Surrogate-model predictions

1. gold(001)/zirconia(−111) (baddeleyite type) interface: surrogate r2SCAN+rVV10 (remark: this method failed a lab check: a work of adhesion's change between two substrates) interfacial work of separation 0.9 J m⁻²
2. P4/mmm BaNb4O6(001)/Cmcm tin selenide (010) interface: surrogate r2SCAN+rVV10 (remark: this method failed a lab check: work of separation) interfacial work of separation 1.1 J m⁻²
3. Pm-3m cesium bromide (110)/Pnma lanthanum yttrium oxide (100) interface: surrogate r2SCAN+rVV10 interfacial work of separation 0.6 J m⁻²
4. P4/nmm lanthanum copper oxysulfide (102)/Fm-3m calcium oxide (100) interface: surrogate r2SCAN+rVV10 interfacial work of separation 0.7 J m⁻²
5. P6322 nickel nitride (0001)/Pm-3m cobalt aluminide (111) interface: surrogate r2SCAN+rVV10 interfacial work of separation 4.4 J m⁻²
6. I41/amd yttrium disilicide (101)/Cc Cu2SiS3(010) interface: surrogate r2SCAN+rVV10 (remark: this method failed a lab check: work of separation) interfacial work of separation 1.2 J m⁻²
7. Pnma iron monoboride (001)/Pm-3m strontium titanate (110) interface: surrogate r2SCAN+rVV10 (remark: this method failed a lab check: work of separation) interfacial work of separation 1.8 J m⁻²
8. Pmn21 copper cadmium germanium sulfide (010)/P63mc zinc sulfide (10-10) interface: surrogate r2SCAN+rVV10 interfacial work of separation 0.6 J m⁻²
9. P-3m1 Hf2N2S(01-11) on R-3 CaMgC2O6(10-11): surrogate r2SCAN+rVV10 interfacial work of separation 0.4 J m⁻²
10. aluminum(111)/molybdenum disilicide-structured tungsten disilicide (001) interface: surrogate r2SCAN+rVV10 (remark: this method has passed no lab check, and failed one on pairs that react) interfacial work of separation 2.5 J m⁻²
11. P63/mmc copper(II) sulfide (0001)/R-3 calcium stannate (0001) interface: surrogate r2SCAN+rVV10 (remark: this method failed a lab check: work of separation) interfacial work of separation 0.9 J m⁻²
12. C2/m indium disilicate (110)/F-43m cadmium selenide (100) interface: surrogate r2SCAN+rVV10 interfacial work of separation 0.6 J m⁻²